Surrogate-model predictions

3C-SiC, complex of Ga substituting for Si and a N_i interstitial by ML-estimated HSE06 → binding energy (positive if they attract) (Ga_Si(0) + N_i(+2) → Ga_Si–N_i(+2)) 1.15 eV
alpha-quartz SiO2, complex of the O monovacancy and interstitial H at nearest-neighbour separation by ML-estimated HSE06 (remark: shallow levels aren't counted) → +3/+1 thermodynamic level (from VBM) 1.3 eV
θ-Al2O3, Re at a site normally held by Al and a single H interstitial on neighbouring sites by ML-HSE06 (remark: shallow levels aren't counted) → +2/+1 level, VBM-referenced 2.73 eV
zinc-blende GaP (F-43m), single Sr atom replacing Ga paired with substitutional W on the Ga site at nearest-neighbour distance by estimated HSE06 (remark: shallow levels aren't counted) → E(-1/-2) − E_VBM 2.24 eV
bcc Nb, La_Nb–V_Nb pair by estimated r2SCAN → migration barrier 1.28 eV
α-SnO (P4/nmm), molybdenum in place of one tin atom next to silicon in place of one tin atom by ML-HSE06 (remark: shallow levels aren't counted) → ε(+1/0) − E_V 0.57 eV
B3 AlAs, F on As's site next to N on As's site by surrogate HSE06 (remark: shallow levels aren't counted) → transition level below conduction band (+1/0) 1.11 eV
Si2N2O (Cmc21), Se_N with a neighbouring V_N in the +2 charge state, orthorhombic by estimated r2SCAN → migration energy 4.43 eV
cubic Sc2O3 (Ia-3), Cu_i interstitial beside As on the O site by estimated HSE06 (remark: shallow levels aren't counted) → 0/-2 thermodynamic level (from VBM) 5.22 eV
wurtzite ZnO (P63mc), one C atom in place of a host O atom with the S-on-O substitution as its nearest neighbour by ML-predicted HSE06 → binding energy of the complex formed via C_O(+2) + S_O(0) → C_O–S_O(+2) 0.9 eV
2H-WSe2, Mg_W substitution next to Mg on the W site by estimated HSE06 (remark: shallow levels aren't counted) → 0/-1 level below the conduction band minimum 0.86 eV
β-Ga2O3, Be_Ga-Mo_Ga pair by ML-predicted HSE06 → binding energy (positive if they attract) (Be_Ga(-1) + Mo_Ga(0) → Be_Ga–Mo_Ga(-1)) 0.09 eV